{"compound": "Sc5Hf3", "space_group": "Pmm2", "method": "ML-r2SCAN meta-GGA", "atomisation energy per atom [eV atom⁻¹]": 4.9}